Learned estimates of DFT results for known or invented materials

According to ML-r2SCAN+U on a learned potential's paths, Mg migration by the vacancy mechanism in Mg30TiCrO32 (space group Pmmm) (charge: 2, path: the easiest) has an activation barrier for hopping of 2.14 eV.

At the ML-r2SCAN on a learned potential's paths level, lanthanum interstitial migration in AgRhLa2 (space group P2_1/m) (path: the easiest) shows an activation barrier for hopping of 0.43 eV.

According to ML-r2SCAN on a learned potential's paths, palladium vacancy migration in Pd2In8Ti4La3Ca6 (space group P3) (path: the easiest) has an activation barrier for hopping of 1.92 eV.

At the ML-r2SCAN on a learned potential's paths level, actinium vacancy migration in TaAc3O7 (space group Cmcm) (ion charge: 3, path: the easiest) shows an activation barrier for hopping of 1.88 eV.

According to ML-r2SCAN on a learned potential's paths, antimony vacancy migration in Cs5Sb8 (space group P2_1/c) (path: the easiest) has an activation barrier for hopping of 0.66 eV.

At the ML-HSE06 on a learned potential's paths level, gadolinium vacancy migration in TmGdO3 (space group Pnma) (ion charge: 3, path: the easiest) shows an activation barrier for hopping of 3.35 eV.

According to ML-r2SCAN on a learned potential's paths, zirconium vacancy migration in ZrCu2O3 (space group Cm) (ion charge: 2, path: the easiest) has an activation barrier for hopping of 1.74 eV.

According to ML-r2SCAN+rVV10 on a learned potential's paths, sodium vacancy migration in WMoV2Na10S16 (space group P3) (ion charge: 3, path: the easiest) has an activation barrier for hopping of 0.44 eV.

According to ML-r2SCAN on a learned potential's paths, platinum interstitial migration in fcc platinum (path: the easiest) has an activation barrier for hopping of 0.68 eV.

At the ML-r2SCAN on a learned potential's paths level, silver vacancy migration in Ag3PSe4 (space group P-43n) (ion charge: 1, path: the easiest) shows an activation barrier for hopping of 0.19 eV.

According to ML-HSE06 on a learned potential's paths, W migration by the vacancy mechanism in WO3 (space group Ima2) (charge: 2, path: the easiest) has an activation barrier for hopping of 2.38 eV.

According to ML-r2SCAN on a learned potential's paths, nitrogen vacancy migration in NbTi4CN4 (space group R3m) (path: the easiest) has an activation barrier for hopping of 3.35 eV.

At the ML-r2SCAN on a learned potential's paths level, barium interstitial migration in barium (space group Im-3m) (path: the easiest) shows an activation barrier for hopping of 0.01 eV.

At the ML-HSE06 on a learned potential's paths level, sulfur vacancy migration in BeZn3S4 (space group I-42m) (ion charge: -2, path: the easiest) shows an activation barrier for hopping of 1.69 eV.

At the ML-r2SCAN on a learned potential's paths level, titanium interstitial migration in Al3Ti5Cr (space group P6_3/mcm) (path: the easiest) shows an activation barrier for hopping of 0.31 eV.

According to ML-r2SCAN on a learned potential's paths, S migration by the interstitial mechanism in Y2AsS (space group P63/mmc) (path: the easiest) has an activation barrier for hopping of 1.13 eV.